Compound & Symmetry & Functional & Hole density of states mass [m_e] \\
\hline
AcGaGeS4O9 & P21, #4 & ML-r2SCAN & 6 \\
SrMg2As2 & P-3m1, #164 & ML-r2SCAN & 1.1 \\
PbZn7Al16O32 & P-43m, #215 & ML-r2SCAN & 7 \\
Ra3CaTiSnO6 & P4, #75 & ML-r2SCAN & 1.8 \\
K9In7Pb2Br20 & R3 & ML-r²SCAN+rVV10 & 3.3 \\
Fr2Sb2OF10 & P2/c, #13 & ML-r2SCAN & 22 \\
Ba2CrO4 & P21/c, #14 & ML-r²SCAN+U & 9 \\
Zn3WN4 & Cmcm & ML-r2SCAN & 1.7 \\
CsMgSbCl6 & P312, #149 & ML-r²SCAN+rVV10 & 15 \\
C13H10Br2O3 & P-1 & ML-r²SCAN+rVV10 & 7 \\
KBaOsO4 & I-4, #82 & ML-r2SCAN & 14 \\
Si11H10N4O & Aea2, #41 & ML-r²SCAN+rVV10 & 3.4 \\